Output of a DFT surrogate for known or invented materials (not calculations)

Ca2AsN3 in Cmc2_1
functional: ML-DFT (r2SCAN)
first-moment Debye temperature: 714 K

Y2MnCo3 in R-3m
functional: ML-DFT (r2SCAN)
unscreened free-electron (Drude) plasma energy: 3.55 eV

Ge/AlxGa1−xAs (x = 0.3125) (substrate: Si(001))
functional: ML-HSE06 + spin-orbit coupling
predicted energy gap of Al0.3125Ga0.6875As: 1.36 eV

KHf2(AsO4)3 in R-3c
functional: ML-DFT (r2SCAN)
me* (∥ ab): 0.59 m0

NaYRuO4 in Cmcm
functional: ML-DFT (r2SCAN)
saturation magnetization: 0.050 T

LaAl4ZnInGeAu6 in Pmmm
functional: ML-DFT (r2SCAN)
stiffness matrix element C13: 86 GPa

Zr15Ta3Ga10Pd2 in F-43m
functional: ML-DFT (r2SCAN)
B: 129 GPa

C6H10LaN3O11P2 in C2/c
functional: ML-r²SCAN+rVV10
volume per atom: 10.3 Å³ per atom